A machine-learned model estimated all of the following values to approximate the stated functional; they are not calculations or measurements. Some random noise has been added.

Surrogate HSE06 | the Nb_B substitutional defect immediately neighbouring an extra Cl atom between lattice sites in cubic BN | pair binding energy (energy of the isolated neutral defects minus that of the neutral pair) | 3.9 eV
The surrogate r2SCAN data give the interfacial work of separation for a film of Cr(110) on orthorhombic perovskite-type NaTaO3(001) with N at a coverage of 0.27 ML at the interface (remark: not checked against measurements) as 1.3 J/m2.
Within surrogate r2SCAN, the impurity-modified work of separation for a film of Co(0001) on BaO(001) (rock salt structure) with H impurities at 1.1e15 cm⁻² at the interface (remark: not checked against measurements) comes to 0.62 J/m².
For In(101) deposited over Zr at a dose of 9.1e14 cm^-2 on Ti-ended Mn5Si3-type Ti5Si3(0001) (remark: not checked against measurements), the relaxed adhesion energy (work per area to split the interface, minimized over which surface keeps the impurity) expected from surrogate r2SCAN is about 2.4 J/m2.
The value we adopt for the surrogate HSE06 binding energy (neutral pair relative to its separate neutral parts, positive if bound) of O occupying one Mo site immediately neighbouring a single Cu adatom in monolayer MoTe2 is 2.0 eV.
For polar orthorhombic hafnia-type ZrO2(210) coated with Pd(111), with an amount of F equivalent to 0.94 ML at the boundary (remark: this method failed a lab check: a work of adhesion's change between two substrates), surrogate r2SCAN+rVV10 gives the relaxed work of separation (impurity left on the energetically preferred surface) as about 1.46 J/m².
Entry for SiGe (F-43m) with one Sr atom in place of a host Si atom sitting right next to a single Au atom replacing Si: surrogate HSE06 neutral-state binding energy = 0.7 eV.
What does surrogate HSE06 give for the interstitial trapping energy of one Cu atom in an interstitial position attached to the Se3V cluster in Ge (remark: all defects neutral)? 2.0 eV.
What does surrogate r2SCAN give for the segregation energy (best interface site versus semiconductor bulk, negative values favour pile-up) of a single O interstitial located at the Ge(001)/amorphous La2O3 boundary (remark: an idealized interface; a learned potential made the glass)? about -1.2 eV.
Within surrogate HSE06, the pair binding energy (energy of the isolated neutral defects minus that of the neutral pair) for Te substituting for O and the Cu-on-Al substitution in adjacent positions in the Al2O3 (R-3c) lattice comes to 2.8 eV.
With exchange and correlation described by surrogate r2SCAN, the interface segregation energy (lowest-energy interface site minus semiconductor bulk site) for Zn on a host lattice site at the buried interface of TaAl3-covered Ge(110) (remark: an idealized interface) is about -0.5 eV.
Evaluating the trap binding energy (last interstitial only, all species neutral, positive if trapped) for an interstitial O atom held at the vacancy-dopant cluster MgV in germanium with surrogate HSE06 gives 2.09 eV.
Surrogate r2SCAN+rVV10 relaxed adhesion energy (work per area to split the interface, minimized over which surface keeps the impurity) for the Pb(001)/Sn-ended 211 MAX-type Zr2SnC(0001) interface with 1.09 ML of H (remark: this method has passed no lab check, and failed one on pairs that react): about 0.4 J/m2.
For a system consisting of the first-neighbour pair formed by interstitial Ni and substitutional Cu on the Ga site in zinc-blende GaP, the surrogate HSE06 neutral binding energy (referenced to the two isolated neutral defects, positive if pairing is favoured) is 2.2 eV.
This section concerns one Zn atom in an interstitial position directly beside the Te_As substitutional defect in GaAs, whose defect-pair binding energy (all species neutral, positive for attraction) in surrogate HSE06 is 0.5 eV.
